Neural-network predictions for materials that may not exist:

ML-r²SCAN+rVV10 run on Ce3Sb2As in C222 finished: E_f = -1.40 eV per atom
ML-r²SCAN+U run on CrDySb10O18 in #2 finished: bulk modulus K = 30.1 GPa
ML-r2SCAN run on a-Te62Sb30Ge8 (remark: a learned potential made the glass) finished: static dielectric constant ε0 = 41.8
ML-r2SCAN run on Cu4ScSi2 in #136, (111) surface plane finished: work function = 4.31 eV
ML-r²SCAN on a learned potential's paths run on CuSc4GeS8 in F-43m, Cu migration by the interstitial mechanism, path: the easiest finished: migration barrier Em = 0.29 eV
ML-r²SCAN+rVV10 run on TiN (001)/Li3PO4 (010) (remark: this method failed a lab check) finished: ideal work of separation (W_sep) = 0.65 J/m2
ML-r2SCAN run on Nb (niobium), dilute-limit Te incorporation finished: dissolution energy from the elemental solute = -0.65 eV
ML-r2SCAN run on Ba7LaSi8Pt4N4 in #6 finished: G = 33.7 GPa